Surrogate-model predictions

hexagonal MoTe$_2$(0001) grown on cubic ZrO$_2$(111) by ML-predicted r2SCAN+rVV10 -> work of separation 0.5 J/m²
CaCrO$_4$(100) grown on Ge$_4$As$_2$Te$_7$(0001) by ML-predicted r2SCAN+rVV10 -> work of separation 0.3 J/m²
TiH$_2$(101) grown on Nb$_2$Se$_9$(010) by ML-predicted r2SCAN+rVV10 (remark: this method failed a lab check: work of separation) -> work of separation 1 J/m²
LiPd(10$\bar{1}$0) grown on CoS$_2$(100) by ML-predicted r2SCAN+rVV10 -> work of separation 2 J/m²